Surrogate-model predictions for real and hypothetical materials (not first-principles results).

ML-r2SCAN run on tetragonal SrSn₃Ge (I4mm) finished: shear modulus = 9.5 GPa
ML-r2SCAN run on Sc3Ni4Zn (R-3m) finished: shear modulus = 39.9 GPa
ML-r2SCAN run on hexagonal NdMn₆Ru₆ (P6/mmm) finished: shear modulus = 71 GPa
ML-r2SCAN+rVV10 run on monoclinic K₆Rb₃Y₂ErO₉ (C2) finished: shear modulus = 23.5 GPa
ML-r2SCAN run on Li3Cu6Ge5Pt5 (I4/mcm) finished: shear modulus = 41.8 GPa
ML-r2SCAN run on Ba(OH)2 (P21/c) finished: shear modulus = 21.4 GPa
ML-r2SCAN run on monoclinic Dy₂CoSi₂ (C2/m) finished: shear modulus = 69 GPa
ML-r2SCAN run on tetragonal Sc₅MgAg₄ (P4/mmm) finished: shear modulus = 32.5 GPa